AgLaSrS3 (P2_1/m); ML-r²SCAN+rVV10; splitting of the top two valence bands 0.20 eV
Ag2SICl3 (Cm); ML-r²SCAN+rVV10; splitting of the top two valence bands 0.40 eV